Output of a DFT surrogate for known or invented materials

We ran ML-r2SCAN on TiAs12 (Fm-3m) and found that its specific heat at constant volume at 298 K is 0.32 J/g·K.